# Predictions of a model fitted to DFT for possibly hypothetical materials (not calculations)

1. amorphous As13Ge87: an ML model of a learned potential mass density 4.90 g/cc
2. amorphous 56.1SiO2-25.2Y2O3-10.8La2O3-7.9Sc2O3 (mol%): an ML model of a learned potential mass density 4.27 g/cc
3. a-Ta0.51Si0.49O1.175N0.72: an ML model of a learned potential mass density 5.43 g/cc
4. a-Si0.62Ti0.19Y0.19O1.138N0.511: an ML model of a learned potential mass density 3.39 g/cc
5. amorphous 80.2MgO-12La2O3-7.8Ga2O3 (mol%): an ML model of a learned potential mass density 4.10 g/cc
6. a-Ge28Ga8As11Se53: an ML model of a learned potential mass density 4.53 g/cc
7. a-Si0.94Al0.03Sc0.03O1.29N0.453: an ML model of a learned potential mass density 2.53 g/cc
8. amorphous 42.9MgO-36.3SiO2-9.9Al2O3-11TiO2 (mol%): an ML model of a learned potential mass density 2.78 g/cc
9. amorphous 55.8Al2O3-21.2Ta2O5-12.4SiO2-10.6SrO (mol%): an ML model of a learned potential mass density 4.44 g/cc
10. amorphous Ge56Sb21Te17Se6: an ML model of a learned potential mass density 5.30 g/cc
11. a-As18Ga12Se70: an ML model of a learned potential mass density 4.35 g/cc
12. amorphous 78Ga2O3-17Al2O3-5La2O3 (mol%): an ML model of a learned potential mass density 4.22 g/cc
13. amorphous Si46Mg40Sc14 oxynitride with 22% N: an ML model of a learned potential mass density 2.90 g/cc
14. a-Sb46Se54: an ML model of a learned potential mass density 5.28 g/cc
15. amorphous 26.5Al2O3-23.9Y2O3-20.5La2O3-29.1SiO2 (mol%): an ML model of a learned potential mass density 4.47 g/cc
16. a-As17Sb10S16Se57: an ML model of a learned potential mass density 4.19 g/cc
17. amorphous 77.3SiO2-11.7Sc2O3-11Ta2O5 (mol%): an ML model of a learned potential mass density 3.37 g/cc
18. a-Si23As9Te68: an ML model of a learned potential mass density 4.63 g/cc
19. a-Si0.61In0.27La0.12O1.523N0.188: an ML model of a learned potential mass density 3.66 g/cc
20. amorphous Si78Sc12Ti10 oxide: an ML model of a learned potential mass density 2.35 g/cc
21. amorphous 48.7La2O3-31.9SiO2-10.9Al2O3-8.4Y2O3 (mol%): an ML model of a learned potential mass density 5.18 g/cc
22. a-Ge12Si13As10Te65: an ML model of a learned potential mass density 4.90 g/cc
23. amorphous 62.4Y2O3-21.1Ta2O5-16.5SiO2 (mol%): an ML model of a learned potential mass density 5.65 g/cc
24. amorphous Sb18Ge60Se22: an ML model of a learned potential mass density 5.07 g/cc
25. amorphous Ge30Se37Te33: an ML model of a learned potential mass density 4.64 g/cc
26. amorphous 32.3Al2O3-49.6SiO2-18Y2O3 (mol%): an ML model of a learned potential mass density 3.28 g/cc
27. a-Ge13Si22Sb8Se31S26: an ML model of a learned potential mass density 3.15 g/cc
28. a-As18Ge16Si10Se56: an ML model of a learned potential mass density 3.92 g/cc
29. amorphous Al63Si31Sc6 oxynitride with 30% N: an ML model of a learned potential mass density 2.92 g/cc
30. amorphous 45.5Al2O3-33Ta2O5-21.4GeO2 (mol%): an ML model of a learned potential mass density 4.95 g/cc
31. a-Ge18Si23Sb7S28Te24: an ML model of a learned potential mass density 3.54 g/cc
32. a-Si0.51Y0.39Ti0.1O1.078N0.484: an ML model of a learned potential mass density 3.88 g/cc